Machine-learning estimates, not calculations

{"formula": "β-Ga2O3", "case": "interstitial Te [+6]", "xc": "ML-r2SCAN", "migration energy [eV]": 2.41}
{"formula": "alpha-BeO", "case": "nearest-neighbour pair of Ga at a site normally held by Be and substitutional C on the O site", "xc": "estimated HSE06", "remark": "shallow levels aren't counted", "+4/+3 level relative to the VBM [eV]": 0.71}
{"formula": "zinc-blende InP", "case": "Mo_In-Si_P complex", "xc": "ML-estimated HSE06", "binding energy of the pair in charge state +1 [eV]": 1.01}
{"formula": "α-Al2O3", "case": "Ga_Al-Nb_Al complex", "xc": "ML-predicted HSE06", "remark": "shallow levels aren't counted", "transition level for -1/-2 relative to the VBM [eV]": 7.33}
{"formula": "wurtzite AlN", "sg": "P63mc", "case": "Y_Al substitution next to an extra, interstitial carbon atom", "xc": "ML-estimated HSE06", "equilibrium binding energy at the valence band's top [eV]": 0.35}
{"formula": "wurtzite GaN", "sg": "P63mc", "case": "N substituting for Ga as a nearest neighbour of Sc at a site normally held by Ga", "xc": "surrogate HSE06", "binding energy of the -1 complex [eV]": 0.62}
{"formula": "rutile SnO2", "case": "Ca-on-Sn substitution next to In at a site normally held by Sn", "xc": "ML-estimated HSE06", "remark": "shallow levels aren't counted", "ε(0/-1) above the valence band maximum [eV]": 0.97}
{"formula": "β-Si3N4", "sg": "P63/m", "case": "complex of Mg substituting for Si and Te in place of one N atom", "xc": "ML-predicted HSE06", "binding energy associated with Mg_Si(0) + Te_N(+2) + h⁺ → Mg_Si–Te_N(+3) [eV]": 4.8}
{"formula": "diamond (carbon)", "case": "O substitutional neighboring the vanadium interstitial", "xc": "surrogate HSE06 hybrid DFT", "remark": "shallow levels aren't counted", "acceptor ionization energy (0/1-) [eV]": 3.86}
{"formula": "Hf0.5Zr0.5O2 in hafnia's polar orthorhombic form, with Hf and Zr in alternate (001) planes", "case": "complex of a single S atom replacing O and Ga at a site normally held by O at nearest-neighbour separation", "xc": "ML-HSE06", "remark": "shallow levels aren't counted", "-2/-3 ionization level above the VBM [eV]": 4.84}
{"formula": "α-quartz SiO2", "case": "1NN complex of Mg on the Si sublattice with the Y-on-Si substitution", "xc": "surrogate HSE06", "energy lowering upon pairing, Mg_Si(-2) + Y_Si(-1) → Mg_Si–Y_Si(-3) [eV]": -1.79}
{"formula": "InGaZnO4", "sg": "P2/m", "case": "Re_Ga substitution next to substitutional Sb on the Ga sublattice, an ordered alloy", "xc": "ML-predicted HSE06", "complex binding energy, Re_Ga(+3) + Sb_Ga(+2) → Re_Ga–Sb_Ga(+5) [eV]": -1.69}
{"formula": "HfO2", "sg": "Pca21", "case": "nearest-neighbor pair of an extra, interstitial N atom and a Li_i interstitial", "xc": "ML-estimated HSE06", "binding energy for all-neutral constituents [eV]": 3.48}
{"formula": "zinc-blende SiGe", "case": "substitutional gold impurity at the silicon site complexed with vanadium in an interstitial position, an ordered alloy", "xc": "ML-predicted HSE06", "binding energy (positive if they attract) (between neutral defects) [eV]": 1.85}
{"formula": "zircon, ZrSiO4", "case": "Ge-on-Zr substitution directly beside B at a site normally held by Si", "xc": "ML-estimated HSE06", "energy lowering upon pairing, B_Si(+1) + Ge_Zr(0) → B_Si–Ge_Zr(+1) [eV]": 0.45}
{"formula": "bulk 2H-WS2", "case": "F_S-Se_S pair", "xc": "surrogate HSE06", "binding energy in the neutral charge state [eV]": 0.09}
{"formula": "SiC", "sg": "P63mc", "case": "La hopping via vacancies, 4H, on C's site, paired with a vacancy of C, charge +3", "xc": "ML-r2SCAN", "kinetic barrier to long-range diffusion [eV]": 4.77}
{"formula": "zinc-blende GaP", "case": "missing gallium atom paired with a chlorine atom at an interstitial site", "xc": "surrogate HSE06", "fixed-charge binding energy (q = -1) [eV]": 2.42}
{"formula": "zinc-blende ZnS", "sg": "F-43m", "case": "Nb-on-Zn substitution as a nearest neighbour of the Cl-on-S substitution", "xc": "estimated HSE06", "neutral complex dissociation energy [eV]": 1.23}
{"formula": "diamond cubic Si", "sg": "Fd-3m", "case": "complex of substitutional palladium on the silicon sublattice and a copper atom at an interstitial site", "xc": "estimated HSE06", "binding energy (positive if they attract) (Pd_Si(-1) + Cu_i(0) → Pd_Si–Cu_i(-1)) [eV]": 1.05}
{"formula": "bixbyite In2O3", "sg": "Ia-3", "case": "N_O-Si_O complex", "xc": "ML-estimated HSE06", "remark": "shallow levels aren't counted", "E(+5/+3) − E_VBM [eV]": 1.35}
{"formula": "sphalerite-type CdTe", "case": "Ge-on-Cd substitution and an interstitial K atom on neighbouring sites", "xc": "ML-HSE06", "energy lowering upon pairing, Ge_Cd(0) + K_i(+1) → Ge_Cd–K_i(+1) [eV]": 0.26}
{"formula": "cuprite Cu2O", "case": "one Sb atom in place of a host Cu atom and substitutional Si on the Cu site on neighbouring sites", "xc": "ML-estimated HSE06", "remark": "shallow levels aren't counted", "energy of the 0/-1 transition below the conduction band bottom [eV]": 0.16}
{"formula": "2H-WSe2", "sg": "P63/mmc", "case": "Ga_W-Zr_W complex", "xc": "ML-estimated HSE06", "remark": "shallow levels aren't counted", "location of ε(-1/-2) above the valence band edge [eV]": 0.97}